{"compound": "Sc2CuSn6", "space_group": "Cmmm", "system": "(061) surface", "method": "ML-DFT (r2SCAN)", "vacuum work function [eV]": 4.18}
{"compound": "FePtAl2", "space_group": "P4/mmm", "method": "ML-DFT (r2SCAN)", "Drude plasma energy ħΩ_p [eV]": 4.16}
{"compound": "GaSb–Al0.9375In0.0625Sb heterointerface, pseudomorphic on AlSb(110)", "method": "ML-HSE06+SOC", "remark": "this method failed a lab check", "valence band discontinuity ΔE_v (positive if higher in the first layer) [eV]": 0.44}
{"compound": "Ba2MoN2", "space_group": "P42/mnm", "method": "ML-r2SCAN, quasi-harmonic to first order", "r²SCAN orientation-averaged coefficient of linear thermal expansion at 300 K [ppm/K]": 10.8}
{"compound": "SrMg8Zn3O12", "space_group": "P1", "method": "ML-r2SCAN+rVV10", "shear modulus [GPa]": 76}
{"compound": "La3InBiSe3", "space_group": "R-3m", "method": "ML-DFT (r2SCAN)", "electrical resistivity at 300 K [μΩ cm]": 80}
{"compound": "La3DyN8", "space_group": "P4/mmm", "method": "ML-DFT (r2SCAN)", "compression modulus [GPa]": 112}
{"compound": "Ba2LaAlS5(1 0 0) slab", "space_group": "Cmc21", "system": "from the bulk band edges", "method": "ML-hybrid DFT (HSE06)", "valence band maximum below the vacuum level [eV]": 5.37}